Estimates for ideal, clean interfaces

| Crystal | Theory | Work of separation [J/m2] |
|---|---|---|
| Pm-3m TiIr3(100) on Pm-3m TmTl(111) | ML-estimated r²SCAN+rVV10 | 3.65 |